A fitted model's guesses (not simulated directly).

| Compound | Space group | Method | Average linear CTE at 300 K (r2SCAN) [ppm/K] |
|---|---|---|---|
| Al4CdP4Se | #8 | ML-r2SCAN, quasi-harmonic to first order | 4.5 |